Estimated by a model fitted to DFT

Formula, Functional, Remark, Work of separation [J/m^2]
Im-3m Nb(100) on C2/m CoGe(100), surrogate r2SCAN+rVV10, -, 3.9
tetragonal PbTiO3 (100)/tetragonal La2O2Te (102), surrogate r2SCAN+rVV10, -, 1.61
cubic MgAg (100)/tetragonal BaHI (001), surrogate r2SCAN+rVV10, this method failed a lab check: work of separation, 0.33
rock-salt PaAs (100)/orthorhombic Cu2GeTe3 (010), surrogate r2SCAN+rVV10, -, 0.9
Pm-3m YMg(100) on I-42m Cu2CdSiTe4(001), surrogate r2SCAN+rVV10, this method failed a lab check: work of separation, 2.4
tetragonal WSi2 (001)/C15 YNi2 (100), surrogate r2SCAN+rVV10, -, 3.99
P21/m ZrTe3(10-1) on Pm-3m MgAu(111), surrogate r2SCAN+rVV10, -, 1.22
P4/nmm ZrSiSe(001) on P4/nmm AgLaOS(001), surrogate r2SCAN+rVV10, this method failed a lab check: work of separation, 0.76